Cs2AgVTe4 (space group Fddd), (101) surface | ML-r2SCAN+rVV10 | ionisation energy: 4.0 eV
Pnma CsPbBr3(010) on Pm-3m PbTiO3(110), fit 4 | ML-r2SCAN+rVV10 (remark: this method failed a lab check) | work of separation per unit area: 0.8 J/m^2
TbIBr2 (space group C2/m), (001) surface | ML-r²SCAN (remark: 4f levels left out) | ionisation energy: 7.3 eV
HfGe4(210) surface (space group P4/mcc) | ML-r²SCAN | E_ads of H2O (r2SCAN): -0.9 eV
In0.3125Ga0.6875Sb/AlAs0.3125Sb0.6875 heterojunction (substrate: In0.28Al0.72As(001)) | ML-HSE06+SOC (remark: this method failed a lab check) | valence-band offset (In0.3125Ga0.6875Sb minus AlAs0.3125Sb0.6875): 0.9 eV
Pm-3m YbIn(111) on Pbcm PbO(100) | ML-r2SCAN+rVV10 with HSE06 band edges (remark: this method failed a lab check) | electron barrier height: 0.2 eV
film of YN (100) on SrTiO3 (100) | ML-r2SCAN+rVV10 (remark: this method failed a lab check) | work of separation per unit area: 1.5 J/m^2
monolayer SnS2 on V(110) | ML-r2SCAN+rVV10 with HSE06 band edges (remark: this method failed a lab check) | electron barrier height: 1.0 eV
Zr2HfIn3 (space group Cmcm), (112) surface | ML-r²SCAN | workfunction: 4.1 eV
Ag (110)/ZnSiN2 (100) contact | ML-r2SCAN+rVV10 with HSE06 band edges (remark: this method failed a lab check) | electron barrier height: 2.5 eV
Ni3GeSeTe3 (space group Cm) | ML-r²SCAN | unscreened plasma frequency: 2.9 eV
NiSi2 (nickel disilicide) (space group Fm-3m), (111) surface | ML-r²SCAN | r²SCAN adsorption energy of F: -0.9 eV
LaB2 (space group Pmmn) | ML-r²SCAN | bulk resistivity at room temperature: 54 uOhm cm
CdSe/Hg0.5Mg0.5Se heterojunction (substrate: GaSb(110)) | ML-HSE06+SOC (remark: this method failed a lab check) | conduction-band offset (Hg0.5Mg0.5Se minus CdSe): -0.1 eV
AgTaO3 (silver tantalate) (space group C2/m), N-for-O substitution (NO), in the growth regime where the defect forms most readily | ML-r2SCAN with HSE06 band edges (remark: further charges may be stable) | energy of defect formation with the Fermi level at the gap centre: 3.9 eV
Ca2Sn3O8 (space group C2/m) | ML-r²SCAN | static relative permittivity: 9
film of MnTiO3 (01-12) on Cu2ZnSnS4 (100) | ML-r2SCAN+rVV10 (remark: this method failed a lab check) | work of separation per unit area: 0.7 J/m^2
monolayer InSe on NiSi2(111) | ML-r2SCAN+rVV10 | unrelaxed W_sep: 0.3 J/m^2
DySc2Ru2Au (space group P4/mmm) | ML-r²SCAN | E_f: -0.7 eV atom⁻¹
C2H10Co2F4N2O6Sb2 (space group C2/c) | ML-r2SCAN+rVV10 | hole effective mass mh*: 19 m_e
a-Ti–Mo–Nb (52 at.% Ti, 27 at.% Mo and 21 at.% Nb) | ML-r²SCAN (remark: a learned potential made the glass; the modulus is about 15% above a fully relaxed glass's) | Young's modulus: 98 GPa
Sc4HO2(001) surface (space group P-42m) | ML-r²SCAN | workfunction: 3.2 eV
Ca6Mn2ZnCdO12 (space group C2/m) | ML-r2SCAN+U and HSE06 | static relative permittivity: 17
MnNiF6(10-11) surface (space group R-3), from the bulk band edges | ML-r2SCAN+U | ionisation energy: 9.8 eV